Machine-learning estimates (not first-principles results).

formula; space group; case; method; result
YbCN3H3 (10-12); P63/m; -; ML-r²SCAN; E_vac − EF 3.0 eV
NaCl(110) [Fm-3m]/BaSnO3(110) [Pm-3m] interface, lattice match 2; -; -; ML-r2SCAN+rVV10 with HSE06 band edges; ΔEv (NaCl relative to BaSnO3) -0.9 eV
AsTe; P-3m1; -; ML-r²SCAN; ρ(300 K) 85 μΩ·cm
BaY2Se4O16; C2/c; -; ML-HSE06; predicted band gap 5.9 eV
Ag2HgSnF8; P2/m; (100) surface, from the bulk band edges; ML-HSE06; ionization potential 7.4 eV
Y2Cr7N9; R-3; -; ML-r2SCAN, quasi-harmonic to first order; mean linear thermal expansion coefficient at 300 K from r2SCAN 6 ×10⁻⁶ K⁻¹
Rb4RhSCl12; P4/mmm; -; ML-HSE06; predicted band gap 0.8 eV
film of Fe(110) on ilmenite-type MgTiO3(0001); -; -; ML-r2SCAN+rVV10 with HSE06 band edges; n-SBH 1.0 eV